Surrogate-model predictions (not simulated directly).

| Compound | Symmetry | System | Functional | Result |
|---|---|---|---|---|
| ZnTe | Pnma | (010) surface | ML-DFT (r2SCAN) | ionization potential 5.37 eV |
| Mg(0001)/YAlO₃(100) (orthorhombic perovskite type) stack | - | - | ML-r2SCAN+rVV10 with HSE06 band edges | electron injection barrier 2.41 eV |